Approximate values from a learned model for possibly hypothetical materials (not simulated directly):

## orthorhombic Co$_5$Ni$_3$(160) surface (No. 39)
an ML model of the study of adsorption in HSE06+D4 (starting from r2SCAN+rVV10's structures) results
CO adsorption energy (HSE06+D4): -1.88 eV

## tetragonal I$_2$N$_3$O$_{10}$(100) surface (No. 102)
an ML model of the study of adsorption in HSE06+D4 (starting from r2SCAN+rVV10's structures) results
CO adsorption energy (HSE06+D4): -0.40 eV

## tetragonal Ba$_2$FeO$_4$(001) surface (No. 142)
ML-r2SCAN results
energy of fluorine adsorption with the regularized-restored SCAN (r²SCAN) functional: 0.02 eV

## tetragonal Ga$_2$BiSb(101) surface (No. 122)
an ML model of the study of adsorption in HSE06 (starting from r2SCAN+rVV10's structures) results
ΔE_O* (HSE06): 0.56 eV

## Na4SiS4 (P-421c), (102) surface
ML-RPBE results
E$_{ad}$ of N using RPBE: 2.04 eV

## monoclinic Ag$_5$Au$_4$In$_2$(31-2) surface (No. 12)
an ML model of the study of adsorption in HSE06 (starting from r2SCAN's structures) results
ΔE_H* (HSE06): 0.13 eV

## tetragonal Cu$_5$Bi$_4$Se(001) surface (No. 87)
an ML model of the study of adsorption in HSE06+D4 (starting from r2SCAN's structures) results
adsorption energy of hydrogen from HSE06 with the D4 dispersion correction: 0.40 eV

## MgGa2Bi (P4/mmm), (201) surface
an ML model of the study of adsorption in HSE06 (starting from r2SCAN's structures) results
ΔE_S* (HSE06): -0.91 eV

## tetragonal La$_6$Zr$_2$Co$_{14}$Si$_9$Ge$_5$(111) surface (No. 139)
an ML model of the study of adsorption in HSE06 (starting from r2SCAN's structures) results
ΔE_N* (HSE06): -1.24 eV

## NbMo2Al (P4122), (111) surface
ML-r2SCAN results
energy of carbon adsorption with the regularized-restored SCAN (r²SCAN) functional: 0.94 eV

## MnRh2Ga3 (Cmmm), (131) surface
ML-r2SCAN results
energy of nitrogen adsorption with the regularized-restored SCAN (r²SCAN) functional: 0.30 eV

## rhombohedral Zr$_2$Fe$_3$Pt(02-21) surface (No. 166)
ML-RPBE results
E$_{ad}$ of C using RPBE: 0.89 eV